Source of all values: a machine-learned model estimating the named method's output, not calculations or measurements. Some random noise has been added.

The entry for an empty O lattice site paired with the In-on-Ge substitution at nearest-neighbour distance in rutile GeO2 records the ML-predicted HSE06 binding energy (separated minus paired, all defects neutral) as 2.93 eV.
Checked the ML-predicted HSE06 pair binding energy for a complex of the N interstitial and the Ca-on-Sn substitution at nearest-neighbour separation in rutile SnO2 (remark: all defects neutral) and got about 2.67 eV.
In ML-predicted HSE06, the pair dissociation energy (energy needed to split the neutral pair into isolated neutral defects) associated with Sc at an interstitial site and C on the W sublattice on neighbouring sites in bulk 2H-WS2 is about 3.0 eV.
The predicted pairwise binding energy for the nearest-neighbour configuration of Cr on the Mo sublattice and the Ca_Mo substitutional defect in monolayer MoSe2 (remark: all defects neutral), using ML-predicted HSE06, is 0.9 eV.
Based on ML-predicted HSE06, the pairing energy (isolated neutral defects minus neutral pair, positive if bound) for substitutional Mo on the W site and the Si-on-Se substitution on neighbouring sites in bulk 2H-WSe2 is estimated at 0.56 eV.
The short answer is that the ML-predicted HSE06 pair dissociation energy (energy needed to split the neutral pair into isolated neutral defects) for the nearest-neighbour configuration of an interstitial Ag atom and substitutional Hf on the Si site in orthorhombic Si2N2O is 0.8 eV.
In ML-predicted HSE06, the binding energy (neutral pair relative to its separate neutral parts, positive if bound) associated with an interstitial H atom directly beside a single Na interstitial in SrTiO3 is 0.4 eV.
ML-predicted HSE06 puts the defect-defect binding energy for a vacancy on the O sublattice and one Sb atom in place of a host Ti atom on neighbouring sites in rutile TiO2 (remark: all defects neutral) at 0.1 eV.
Note on the first-neighbour pair formed by the S interstitial and a single Hf interstitial in zircon, ZrSiO4: neutral-state binding energy with ML-predicted HSE06 is 5.89 eV.
Applied to In at a site normally held by Y and a vacant O site on neighbouring sites in bixbyite Y2O3, ML-predicted HSE06 gives the defect-pair binding energy (all species neutral, positive for attraction) as 1.0 eV.
The ML-predicted HSE06 prediction for the association energy (energy released on pairing, with all species neutral) of the nearest-neighbour configuration of one C atom in place of a host O atom and an extra Ru atom between lattice sites in fluorite CeO2 is 3.61 eV.
Turning to Si on the Ge sublattice directly beside C substituting for O in quartz-type GeO2, the ML-predicted HSE06 neutral-pair binding energy (positive when the pair is more stable than its separate neutral parts) amounts to -0.7 eV.
The ML-predicted HSE06 functional places the neutral binding energy (referenced to the two isolated neutral defects, positive if pairing is favoured) for a single Si atom replacing Sb with an extra vanadium atom between lattice sites as its nearest neighbour in zinc-blende GaSb at 1.1 eV.
What does ML-predicted HSE06 give for the binding energy (separated minus paired, all defects neutral) of Cl at an interstitial site directly beside Ag at a site normally held by Cd in zinc-blende CdTe? 0.1 eV.
With the ML-predicted HSE06 functional, the defect-pair binding energy for a defect pair in CdTe (F-43m) with Ge substituting for Cd next to the Co-on-Cd substitution (remark: all defects neutral) works out to about 0.8 eV.
As for the nearest-neighbour pair of an extra Ta atom between lattice sites and the Ge_Zn substitutional defect in ZnS (remark: all defects neutral), the pair binding energy with ML-predicted HSE06 comes out at about 2.74 eV.
When the centre in cubic BN resulting from the capture of the Zn interstitial by the V_N defect is treated with ML-predicted HSE06, the pair stabilization energy (energy saved by combining two neutral defects into a neutral complex) is 6.99 eV.
